Machine-learned estimates follow: all values approximate what the named method would give, and none is a calculation or measurement. Some random noise has been added.

In this work, the pairwise binding energy for a pair of adjacent defects in SiGe comprising interstitial Na and the Ge vacancy (remark: all defects neutral) at the estimated HSE06 level is 1.35 eV.
For reference, the estimated r2SCAN segregation energy (dopant energy at the best interface site minus that inside the semiconductor) for interstitial Na located at the Si(001)/Ca5Ge3 boundary (remark: an idealized interface) is about -1.06 eV.
Estimated pairing energy (isolated neutral defects minus neutral pair, positive if bound) for diamond containing an interstitial S atom and an extra Al atom between lattice sites as nearest neighbours (estimated HSE06): about 4.21 eV.
The estimated HSE06 functional places the pair binding strength (energy by which the neutral pair lies below its separate neutral constituents) for SrTiO3 containing the Nb_Ti substitutional defect and a single O vacancy as nearest neighbours at -0.2 eV.
For a pair of adjacent defects in hexagonal La2O3 comprising substitutional C on the O site and Ba on the La sublattice, estimated HSE06 gives the pairing energy (isolated neutral defects minus neutral pair, positive if bound) as -0.19 eV.
For a single AlV defect in Ge with one Ag atom in an interstitial position attached, estimated HSE06 gives the neutral-interstitial binding energy as 3.3 eV.
Based on estimated HSE06, the defect-pair binding energy (all species neutral, positive for attraction) for monolayer MoSe2 with a single Sb atom replacing Mo sitting right next to Au substituting for Mo is estimated at about 1.3 eV.
The estimated r2SCAN+rVV10 number for the work of separation (relaxed separated slabs minus the joined interface, per unit area, with the impurity on its preferred side) of Rh(001) on X1 oxyorthosilicate-type La2SiO5(-101) with O at a dose of 2.8e14 cm^-2 between them (remark: this method failed a lab check: a work of adhesion's change between two substrates) is 1.4 J/m2.
Estimated r2SCAN puts the interfacial dopant segregation energy for an interstitial H atom at the plane of contact between Mo3Si (A15) and Si(110) (remark: an idealized interface) at -1.00 eV.
The table lists the estimated HSE06 binding energy (cost of moving the two defects far apart, all species neutral) for monolayer MoTe2 containing Zn occupying one Te site and an adsorbed Mn atom as nearest neighbours as 1.2 eV.
With exchange and correlation described by estimated HSE06, the defect-defect binding energy for a single Ge atom replacing Hf immediately neighbouring the La_Zr substitutional defect in HfZrO4 (Pc) (remark: all defects neutral) is 0.5 eV.
Evaluating the work of separation after relaxation for Pt(111) bonded to O-ended delafossite-type PtCoO2(0001) with 0.57 ML of P in between (remark: not checked against measurements) with estimated r2SCAN gives 0.87 J/m2.
The interfacial work of separation for Nb(110) on Zr-ended orthorhombic perovskite-type CaZrO3(010) with P at 0.81 monolayer coverage trapped beneath the film (remark: this method failed a lab check: a work of adhesion's change between two substrates), according to estimated r2SCAN+rVV10, is 0.7 J/m².
With estimated r2SCAN, the bulk-to-interface transfer energy (dopant energy at the best interface site minus that in the semiconductor) for an extra N atom between lattice sites at the interface between RhSn2 and Si(001) (remark: an idealized interface) is -1.9 eV.
This section concerns interstitial H and Sb substituting for Si on neighbouring sites in orthorhombic Si2N2O (remark: all defects neutral), whose pair binding energy in estimated HSE06 is 1.36 eV.
